Estimates, from a fitted model

For each compound: ML-estimated bandgap [electron-volts]; ML-estimated Debye temperature θ_D [K]; ML-estimated ε_∞; ML-estimated atomic volume [Å³]
Os0.4Ru0.6AsSe 0.89 397 16.9 17.5
MnSr(GeN2)2 2.26 454 5.1 13.5
NaBiTe2O6 3.29 250 4.44 16.0
Al2Ca3Sb4 0.97 247 10.6 29
MoS0.05Se1.95 1.48 255 13.5 20
Ca2NBr0.3I0.7 2.88 318 4.67 22
CsCrCdSe3 1.38 162 5.7 29
magnesium zinc platinum sulfide MgZn2.82Pt0.18S4 3.28 324 4.84 20
GaP0.3Sb0.7 1.00 308 12.8 26
BaGa2GeO6 4.59 428 3.26 13.5
Al4V2Ag16O19 1.95 261 4.92 13.7
Sc3TlBi2O8 2.81 341 5.2 14.3
Br3H3Rb2Sn 3.74 142 3.33 27
Ba1.812H2.618Cl0.15Br0.85 (P-3m1) 3.06 228 4.03 22
Er0.1B0.9CuS2 3.09 407 6.8 15.5
Zn0.2Ca0.8H2O2 (P-3m1, trigonal) 5.98 423 2.70 10.0
C22F19N4P 2.63 225 2.66 12.7
copper iron neodymium sulfide CuFeNdS3 1.01 282 8.9 19.4
SiS0.1O1.9 7.57 544 2.32 14.0
bismuth praseodymium oxide BiPrO3 2.70 277 5.4 16.0
TlBr0.1Cl0.9O3 5.23 171 3.34 17.4
tin bismuth oxide Sn3Bi2O6 1.62 249 7.0 17.0
Al1.92B0.08O3 7.97 851 2.72 10.0
EuY0.97Sc0.03CuSe3 1.72 227 7.3 24
AsGeRb 0.84 220 8.8 29
BiCuOS0.7Se0.3 0.96 266 11.5 16.6
strontium zinc oxide SrZn2O2 (C2/c, monoclinic) 2.59 373 4.86 14.6
InAg1.75Tb5.75Te2.75Se8.25 1.41 200 7.6 27
KZr2AuO6 2.82 404 4.44 13.5
H6LiO6RbTe 4.64 291 2.75 11.4
AsBaO2Ta 0.77 313 9.7 17.7
potassium silver selenide KAg5Se3 0.78 160 8.5 23